Estimates, from a fitted model

# ML-estimated electrical resistivity [μΩ cm]; ML-estimated atomic volume [Å³]; ML-estimated formation enthalpy [eV atom⁻¹]; ML-estimated Debye temperature Θ_D [K]
YAg2Ge2 24.7 19.38 -0.41 293
SmInC 98 19.86 -0.30 276
AgRuP 56 15.02 -0.29 312
BaMg4Al4Si2Ag6 28.8 19.53 -0.24 302
F3Rh4Si13 85 15.07 -0.78 464
Si2Hg 42.1 20.8 0.10 260
PrPd2B2C 85 13.04 -0.55 376
Ta3C2 24.1 12.57 -0.72 466
Nd2Co6.72Ni0.28B3 65 12.27 -0.35 392
Sr5MnPb3 184 34.8 -0.51 169
NiTe5As 55 27.0 -0.13 176
Tm0.01La0.99 72 37.5 -0.02 145
Ce2Ti [#191] 113 27.2 -0.07 177
TiTaInC [#194] 33.1 14.99 -0.63 412
BaRhZn 89 24.0 -0.38 166
NaAl0.99Ga0.01Si 1905 21.3 -0.19 376